ML-r²SCAN+U gives Ni4Mn6Sb5P5O30 (Pm, #6) (T = 300 K) a four-phonon share of heat-carrying phonon scattering in per cent of 9.6.